Learned estimates of DFT results for materials that may not exist.

With ML-DFT (r2SCAN), we obtain for La<sub>3</sub>V<sub>10</sub>Cr<sub>8</sub>Ga<sub>4</sub>Ru<sub>2</sub> (Pm) an elastic anisotropy index Aᵁ of 0.32.
With ML-hybrid DFT (HSE06), we obtain for Rh(SH)2I (P21/m) a predicted minimum direct band gap with spin-orbit coupling of 1.95 eV.
With ML-DFT (r2SCAN), we obtain for HfZrRh<sub>2</sub> (Amm2) a stiffness matrix element C<sub>66</sub> of 78.7 GPa.
With ML-r2SCAN+U, we obtain for FrAg<sub>23</sub>Ru<sub>7</sub>InF<sub>48</sub> (P-1) an absolute spin polarisation at the Fermi level of 96.6 %.
With ML-DFT (r2SCAN), we obtain for AlFeRuSi<sub>2</sub> (I-4m2) a θ<sub>CW</sub> of 36 K.
With ML-DFT (r2SCAN), we obtain for CaPdPt2B (P4/mmm) an interband contribution to ε<sub>2</sub> at 0.5 eV of 26.7.
Calculations on Bi<sub>3</sub>GaSe<sub>6</sub> (P2<sub>1</sub>/m) with ML-r2SCAN+rVV10 yield an atomic volume of 28.6 Å^3/atom.
With ML-r2SCAN+rVV10, we obtain for Sn(110) [I4<sub>1</sub>/amd] on Th<sub>3</sub>P<sub>4</sub>(100) [I-43d] an interface dipole potential step ΔV of 1.19 eV.